{"compound": "Sn2K2O7", "space_group": "C2/c, no. 15", "method": "ML-r²SCAN", "vibrational frequency with the highest IR intensity [cm^-1]": 550}
{"compound": "Sr2PtO4", "space_group": "Imma", "method": "ML-r2SCAN + SOC", "conduction-band spin-splitting coefficient α [eV Å]": 0.0000}